Neural-network predictions

* Tc2O5(SeO4)2 (space group Pba2): ML-r2SCAN+rVV10 cohesive energy per atom with spin-orbit coupling (SOC) 4.29 eV atom⁻¹